Ti2TaC2 (space group C2/c) was studied in ML-DFT-r2SCAN, where its elastic constant (C13) equals 123 GPa.